ML estimates for real and hypothetical materials.

| Compound | Space group | Theory | Remark | Result |
|---|---|---|---|---|
| film of WO$_{3}$ (001) [P4/nmm] on Bi$_{2}$Al$_{4}$O$_{9}$ (010) [Pbam] | - | ML-r2SCAN+rVV10 | this method failed a lab check | work of separation 0.22 J/m² |
| AlB$_{2}$InS$_{6}$ | R-3, rhombohedral | ML-PBE0 | - | static dielectric constant κ 11.0 |
| ErI$_{3}$O$_{9}$ | Pm, monoclinic | ML-r2SCAN | - | m$_{e}$* 1.82 mₑ |
| amorphous HfO$_{2}$/ScBi interface, interfacial oxygen 2 nm⁻² | - | ML-r2SCAN | a learned potential made the glass; this method failed a lab check | eWF 3.63 eV |